Predictions of a model fitted to DFT for possibly hypothetical materials

Calculations on Pb$_2$IBrF$_2$ (P4/nmm) with ML-r2SCAN0, of the electrons alone, at long wavelengths yield a refractive index of 2.18.